tellurium (P3$_1$21, #152), substitutional F dopant
functional: ML-HSE
remark: further charges may be stable
charge-state transition level (0/1−) referenced to the VBM: 0.23 eV

OSe$_4$SnSr$_3$ (Pca2$_1$, #29)
functional: ML-r²SCAN
static ε$_r$: 12.2

AmKSe$_2$ (Fd$\bar{3}$m, #227)
functional: ML-r²SCAN+rVV10
elastic shear modulus: 21.6 GPa

DyOs$_2$Si$_2$ (I4/mmm, #139)
functional: ML-r²SCAN
remark: 4f levels left out
estimated electronic band gap: 0.00 eV

amorphous Si72La28 oxide
functional: ML-r²SCAN
remark: a learned potential made the glass
energy of formation per atom: -3.14 eV per atom

HfO$_8$SrV$_2$ (C2/m, #12), (31$\bar{1}$) surface
functional: ML-r²SCAN
surface energy: 0.59 J/m2

Mg3TiO5 (P-1), at 300 K
functional: ML-r²SCAN
phonon thermal conductivity of the isotopically pure crystal: 7.6 W/(m·K)

Al$_2$FePd$_2$ (I4/mcm, #140)
functional: ML-r²SCAN
plasma frequency ω$_p$: 4.28 eV

orthorhombic YF$_3$(101) on tetragonal MnO$_2$(100)
functional: ML-r²SCAN+rVV10 with HSE06 band edges
barrier height for holes going from YF$_3$ to MnO$_2$: -2.99 eV

ScGa deposited on Si(001), with Ge segregated at the interface
functional: ML-r²SCAN
γ$_{int}$: 0.18 J/m2

ZrNi$_2$Si$_2$ deposited on c-BN(110)
functional: ML-r²SCAN
γ$_{int}$: 3.47 J/m2

MnPO$_3$F·2H$_2$O (P$\bar{1}$, #2)
functional: ML-r²SCAN+U+rVV10
hole effective mass m$_p$*: 15.5 m₀

IrOSi$_3$ (P3, #143)
functional: ML-r²SCAN
formation energy: -1.01 eV per atom

Ga$_2$Hf$_2$N (P4/nmm, #129)
functional: ML-r²SCAN
elastic shear modulus: 68 GPa

Ca2ZnCrO6 (P21/c)
functional: ML-r²SCAN
estimated electronic band gap: 0.74 eV

amorphous B24Si42N24O10 at 2.638 g/cm³
functional: ML-r²SCAN+rVV10
remark: a learned potential made the glass
elastic modulus (E): 171 GPa

Tl2HgS4 (I-4)
functional: ML-r²SCAN+rVV10
remark: without LO-TO splitting
highest-frequency Γ mode without LO–TO splitting: 316 cm^-1

amorphous Ge$_{0.87}$Al$_{0.13}$O$_{1.935}$
functional: ML-r²SCAN
remark: a learned potential made the glass
energy of formation per atom: -2.21 eV per atom

Po$_3$Pr$_6$S$_{10}$Si$_3$ (P$\bar{6}$, #174)
functional: ML-r²SCAN+rVV10
remark: 4f levels left out
estimated electronic band gap: 1.17 eV

CuO$_4$Zn$_3$ (Pmn2$_1$, #31), N substitutional on O
functional: ML-r²SCAN with HSE06 band edges
remark: further charges may be stable
charge-state transition level (1+/0) referenced to the VBM: 0.46 eV

Cs2AuTi9N12 (C2)
functional: ML-r²SCAN
estimated electronic band gap: 0.00 eV

Ba$_2$Mg$_2$O$_{15}$S$_2$Sr$_2$ (P2$_1$, #4)
functional: ML-r²SCAN+rVV10
formation energy: -2.53 eV per atom

delafossite-structured PdCoO$_2$(01$\bar{1}$2)/Mo(110) interface
functional: ML-r²SCAN+rVV10
remark: this method failed a lab check
ideal work of separation: 3.50 J/m2

Ni$_4$RhTa (C2/m, #12)
functional: ML-r²SCAN
plasma frequency ω$_p$: 3.66 eV

Cs2Sc2SnSe6 (C2/m)
functional: ML-r²SCAN+rVV10
effective mass of electrons: 0.64 m₀

Ag$_4$C$_2$Pu (P4$_2$/mnm, #136), neutral Pu-site vacancy, under plutonium-rich conditions
functional: ML-r²SCAN
formation enthalpy: 3.78 eV

amorphous As$_{44}$S$_{26}$Sb$_{10}$Se$_{20}$
functional: ML-r²SCAN
remark: a learned potential made the glass
static relative permittivity ε$_r$: 13.3

two-layer Zn$_2$Sb$_2$S$_5$
functional: ML-r²SCAN+rVV10
remark: this method failed a lab check
W$_{sep}$: 0.405 J/m2

divanadium pentoxide (C2/m, #12), F substitutional on O
functional: ML-DD-RSH-CAM
remark: further charges may be stable
charge-state transition level (1+/0) referenced to the VBM: 2.28 eV

amorphous Ti$_{0.38}$P$_{0.34}$Zr$_{0.16}$Hf$_{0.12}$O$_{2.17}$
functional: ML-r²SCAN+rVV10
remark: a learned potential made the glass
ΔE$_{form}$: -3.13 eV per atom

beryllium selenide (P4$_2$/mnm, #136), (210) surface
functional: ML-r²SCAN+rVV10
ionization energy: 6.30 eV

Sc$_2$Sb deposited on InP(110)
functional: ML-r²SCAN with HSE06 band edges
remark: this method failed a lab check
n-type Schottky barrier: 0.15 eV